The following values are all machine-learning estimates of the named functional's results, rather than calculations or measurements. Some random noise has been added.

ML-predicted r2SCAN+rVV10 puts the relaxed separation work (lower of the values for leaving the impurity on the film or on the substrate) for the Ag(111)-on-Si-terminated V$_{3}$Si(111) interface carrying chlorine impurities at 1.1e15 cm⁻² (remark: this method has passed no lab check, and failed one on pairs that react) at 0.8 J/m2.
For Ag(001) in contact with corundum-structured In$_{2}$O$_{3}$(0001) across an interface containing 0.80 ML of magnesium (remark: not checked against measurements), we find the ML-predicted r²SCAN relaxed separation work (lower of the values for leaving the impurity on the film or on the substrate) to be about 1.32 J/m2.
Our ML-predicted r2SCAN+rVV10 estimate of the relaxed film-substrate work of separation for a layer of Cr(110) on a substrate of baddeleyite-structured HfO$_{2}$(111) with fluorine at 1/2 monolayer coverage sandwiched between them (remark: this method failed a lab check: a work of adhesion's change between two substrates) is 1.28 J/m2.
What does ML-predicted r²SCAN give for the relaxed separation energy per unit area of Li(110) in contact with Ta$_{2}$C(0001) across an interface containing 7.4 chlorine atoms per square nanometre (remark: not checked against measurements)? 0.8 J/m2.
With ML-predicted r²SCAN, the interfacial work of separation (both surfaces relaxed, impurity retained by the one that binds it more strongly) for an overlayer of W(110) on tungsten carbide-structured TaN(10$\bar{1}$0) with chromium at 0.75 monolayer coverage at the buried interface (remark: not checked against measurements) is 2.96 J/m2.
The value we adopt for the ML-predicted r2SCAN+rVV10 separation energy per unit area (after relaxation, impurity kept on the side that minimizes the energy) of the interface between Pd(001) and Sr-terminated SrHfO$_{3}$(101) containing 9.0e14 carbon atoms per square centimetre (remark: this method failed a lab check: a work of adhesion's change between two substrates) is 1.7 J/m2.
In ML-predicted r2SCAN+rVV10, the relaxed separation work (lower of the values for leaving the impurity on the film or on the substrate) associated with Pt(001)/WO$_{3}$(001) with 8.3 atoms of nitrogen per square nanometre between film and substrate (remark: this method failed a lab check: a work of adhesion's change between two substrates) is 0.4 J/m2.
If you need the relaxed separation energy per unit area for an interface holding 3.6e14 atoms/cm² of oxygen between CuAu(101) and WO$_{2}$(100) (remark: this method has passed no lab check, and failed one on pairs that react), ML-predicted r2SCAN+rVV10 gives 1.12 J/m2.
